Estimates for ideal, clean interfaces

When the Cmcm TaB(111)/C2/m TaSb2(10-1) interface is calculated with ML-estimated r2SCAN+rVV10, the work per unit area to separate the interface into two free surfaces is 1.94 J/m^2.